{"compound": "SrCaCuSb", "space_group": "F-43m", "method": "ML-r²SCAN+rVV10", "me* [m0]": 0.181}
{"compound": "TaTlO4", "space_group": "P2/c", "method": "ML-DFT (r2SCAN)", "me* [m0]": 0.73}
{"compound": "CoTlFrBr4", "space_group": "P21/m", "method": "ML-r²SCAN+U+rVV10", "me* [m0]": 21.0}
{"compound": "CeKP4O12", "space_group": "P-421m", "method": "ML-r²SCAN+U", "me* [m0]": 48}
{"compound": "Ca3CdO8", "space_group": "R-3", "method": "ML-DFT (r2SCAN)", "me* [m0]": 1.71}
{"compound": "Mg4CaBaH12", "space_group": "Cm", "method": "ML-DFT (r2SCAN)", "me* [m0]": 0.80}
{"compound": "C8H10Br4BaO6", "space_group": "P21/c", "method": "ML-r²SCAN+rVV10", "me* [m0]": 5.7}
{"compound": "KTi2(PO3F)2(PO4)F2", "space_group": "P2/c", "method": "ML-DFT (r2SCAN)", "me* [m0]": 9.8}
{"compound": "Si3H7NHf", "space_group": "P212121", "method": "ML-r²SCAN+rVV10", "me* [m0]": 1.25}
{"compound": "NiHfCrO6", "space_group": "P42nm", "method": "ML-r²SCAN+U", "me* [m0]": 3.1}
{"compound": "Hf7ZrTi8O32", "space_group": "Cmmm", "method": "ML-DFT (r2SCAN)", "me* [m0]": 2.63}
{"compound": "Np3Sr2LaN8", "space_group": "R3m", "method": "ML-DFT (r2SCAN)", "me* [m0]": 5.7}
{"compound": "C15H11Br2MnN3", "space_group": "C2/c", "method": "ML-r²SCAN+rVV10", "me* [m0]": 6.4}
{"compound": "cesium hexachlororhenate (Cs2ReCl6)", "space_group": "Fm-3m", "method": "ML-r²SCAN+rVV10", "me* [m0]": 3.3}
{"compound": "Mg2Ba3Si2N6", "space_group": "C2/c", "method": "ML-DFT (r2SCAN)", "me* [m0]": 0.74}
{"compound": "SnHgLi2Se4", "space_group": "I-42m", "method": "ML-r²SCAN+rVV10", "me* [m0]": 0.180}